# Predictions of a model fitted to DFT for real and hypothetical materials

Hf₂InCu₃I₂ in P4̄m2 | ML-DFT (r2SCAN) | B0: 35.1 GPa
Pd₆ZrTb in Fm3̄m | ML-DFT (r2SCAN) | electrical resistivity at 300 K: 7.6 μΩ cm
VSb₂ deposited on 3C-SiC(100) | ML-DFT (r2SCAN) | areal energy density of the interface: 1.93 J/m2
CrRb₂S₂F in P3̄m1, (101̄2) face | ML-BEEF-vdW, on RPBE's structures | BEEF-vdW-computed energy of adsorption for OOH: 3.26 eV
InMnDy₅Se₁₀ in P2₁ | ML-DFT (r2SCAN) | modulus of rigidity: 30.6 GPa
Sc₃SbB in Pm3̄m, (210) face | ML-r²SCAN+rVV10 | work function: 3.44 eV
Nd₅Li₅Te₂Se₄ in C2 | ML-DFT-PBEsol | electrical resistivity at 300 K: 60 μΩ cm
In0.4375Ga0.5625As/In0.25Al0.75As0.1875Sb0.8125 on InP(110) | ML-HSE06+SOC (remark: this method failed a lab check) | valence band step from In₀.₂₅Al₀.₇₅As₀.₁₈₇₅Sb₀.₈₁₂₅ to In₀.₄₃₇₅Ga₀.₅₆₂₅As: -0.52 eV
Cu2CdSiTe2S2 in Fmm2 | ML-DFT (r2SCAN) | CBM effective mass: 0.219 m₀
a-SiHfON (31.2 at.% Si, 9.3 at.% Hf, 16 at.% O and 43.4 at.% N) | ML-DFT (r2SCAN) (remark: a learned potential made the glass) | static dielectric constant ε0: 10.7
Tl3In3SiS8 in Cc | ML-DFT (r2SCAN) | r2SCAN high-frequency relative permittivity: 6.15
RbTmS2 in P63/mmc | ML-r²SCAN+rVV10 (remark: without LO-TO splitting) | highest optical phonon frequency at Γ: 299 cm^-1
BiFe₃Ca₅O₁₂ in R3̄m | ML-r²SCAN+U and HSE06 | static dielectric constant: 19.8
Y5Ir2Pb in I4/mcm | ML-DFT (r2SCAN) | Drude plasma energy ħΩ_p: 2.21 eV
VNH₃O₂Br in Pc | ML-r²SCAN+D4 | modulus of rigidity: 12.6 GPa
Nb(110) contact to monolayer ZrS₃ | ML-r²SCAN+rVV10 | unrelaxed work of adhesion: 5.96 J/m2
Sr6Hf3Mg2SiO16 in I4/mmm | ML-r²SCAN+U and HSE06 | static dielectric constant: 30.3
CuPd(110)/GeO₂(0001) (quartz type) | ML-r²SCAN+rVV10 (remark: this method failed a lab check) | work of separation: 0.47 J/m2
Ir₃AgNi₂₁Ga₇ in Imm2 | ML-DFT (r2SCAN) | B0: 208 GPa
amorphous Sb25Ge12Se50S13 | ML-r²SCAN+D3 (remark: a learned potential made the glass) | E_form: -0.20 eV atom⁻¹
Ba₂ScO₅B in Pbam | ML-DFT (r2SCAN) | modulus of rigidity: 47.2 GPa
TiLi₃NaRaSe₅ in P2/c | ML-DFT (r2SCAN) | CBM effective mass: 3.5 m₀
TiAl3 on ZnO(10-10) | ML-DFT (r2SCAN) | areal energy density of the interface: -1.94 J/m2
ordered Hf₀.₅Zr₀.₅Rh in Amm2, (011) face | ML-DFT (r2SCAN) | C adsorption energy (r2SCAN): 1.90 eV
Mn₃LaBa₂O₇ in Pmmm, (010) face | ML-DFT (r2SCAN) | surface formation energy: 0.97 J/m2
Cu₂Ca₃O₄Cl₂ in I4/mmm | ML-r²SCAN+rVV10 | hole effective mass: 0.53 m₀
yttrium ultraphosphate in C2/c, nitrogen incorporated on the oxygen sublattice | ML-r²SCAN with HSE06 band edges (remark: further charges may be stable) | E(0/-) - E_VBM: 2.16 eV
AuCr₂ in I4/mcm, neutral chromium vacancy, Cr-rich | ML-DFT (r2SCAN) | defect formation energy: 1.11 eV
V(110)/anti-CdI2-type Nb₂C(011̄2) | ML-r²SCAN+rVV10 (remark: this method failed a lab check) | work of separation: 4.34 J/m2
Bi₉Sr₁₀As₆ in Fm3̄m | ML-PBEsol+SOC | electrical resistivity at 300 K: 121 μΩ cm
Cu(001)/FeB-type TiSi(110) | ML-r²SCAN+rVV10 (remark: this method failed a lab check) | work of separation: 2.92 J/m2
Ag₂CeK₂O₄ in C2/m | ML-hybrid DFT (HSE06) | estimated Eg: 3.04 eV